We used a machine-learned model to estimate what the named method would give for every value below; these are not calculations or measurements. Some random noise has been added.

For the Ag(111)/YF3(001) (β-YF3 structure) interface with B at 11.5 atoms per nm² (remark: this method failed a lab check: a work of adhesion's change between two substrates), ML-estimated r2SCAN+rVV10 gives the separation energy per unit area (after relaxation, impurity kept on the side that minimizes the energy) as about 0.4 J/m2.
Within the ML-estimated r2SCAN approximation, the work of separation for AgMg(110) in contact with ZrO2(111) (baddeleyite structure) across an interface containing S impurities at 3.4e14 cm⁻² (remark: not checked against measurements) takes the value about 0.78 J/m².
The short answer is that the ML-estimated r2SCAN+rVV10 separation energy per unit area (after relaxation, impurity kept on the side that minimizes the energy) for Mo-ended SrMoO3(001) (cubic perovskite structure) coated with In(101), with 5.1e14 atoms/cm² of Cr at the boundary (remark: this method has passed no lab check, and failed one on pairs that react) is 1.80 J/m².
With ML-estimated r2SCAN+rVV10, the interfacial work of separation (both surfaces relaxed, impurity retained by the one that binds it more strongly) for MnP-type PtSi(111) coated with TiN(001), with 4.5e14 atoms/cm² of Cr at the boundary (remark: this method has passed no lab check, and failed one on pairs that react) is 2.76 J/m².
The entry for NiAl(110) in contact with fluorite-type CoSi2(111) across an interface containing 8.2 atoms/nm² of O (remark: this method has passed no lab check, and failed one on pairs that react) records the ML-estimated r2SCAN+rVV10 relaxed film-substrate work of separation as 1.6 J/m².
When TiAl(101) on LiCl(110) (rock salt structure) with 1.3e15 atoms/cm² of Al trapped beneath the film (remark: not checked against measurements) is treated with ML-estimated r2SCAN, the relaxed work of separation is 0.2 J/m².
Note on Sn(100) on TiSi2(010) (C49 structure) with S at 12.0 atoms per nm² where the two meet (remark: this method has passed no lab check, and failed one on pairs that react): impurity-modified work of separation with ML-estimated r2SCAN+rVV10 is 0.7 J/m².
The ML-estimated r2SCAN+rVV10 value of the impurity-modified work of separation for Nb(110) on TiAl-ended antiperovskite-type Ti3AlN(111) with B impurities at 9.7e14 cm⁻² where the two meet (remark: this method has passed no lab check, and failed one on pairs that react) is about 5.0 J/m².
For an interface holding H at an areal density of 10.5 nm^-2 between Cd(0001) and TiO2-ended BaTiO3(001) (cubic perovskite structure) (remark: not checked against measurements), we find the ML-estimated r2SCAN relaxed separation work to be about 0.0 J/m².
What does ML-estimated r2SCAN give for the work of adhesion (energy per area to part the interface into relaxed surfaces, leaving the impurity where the energy is lower) of the W(110)-on-WC-ended W2C(110) (ζ-Fe2N structure) interface carrying 2.5 atoms/nm² of O (remark: not checked against measurements)? 3.65 J/m².
The relaxed separation energy per unit area for a film of Pd(111) on MoB2(10-14) (rhombohedral MoB2 structure) with 1.0e15 atoms/cm² of F at the interface (remark: this method has passed no lab check, and failed one on pairs that react), according to ML-estimated r2SCAN+rVV10, is 1.1 J/m2.
Here the work of separation (relaxed separated slabs minus the joined interface, per unit area, with the impurity on its preferred side) for the Ta(110)-on-ZrO2(101) (tetragonal zirconia structure) interface carrying 7.3e14 C atoms per square centimetre (remark: not checked against measurements) is given by ML-estimated r2SCAN as about 0.31 J/m2.
If ML-estimated r2SCAN is used for Cr(110) bonded to NaCl(001) (rock salt structure) with 9.7e14 F atoms per square centimetre in between (remark: not checked against measurements), the resulting impurity-modified work of separation is about 0.2 J/m2.
As for the Cu(001)/V2C(111) (ζ-Fe2N structure) interface with 11.2 atoms of Cl per square nanometre (remark: this method has passed no lab check, and failed one on pairs that react), the work of separation with ML-estimated r2SCAN+rVV10 comes out at 0.81 J/m2.
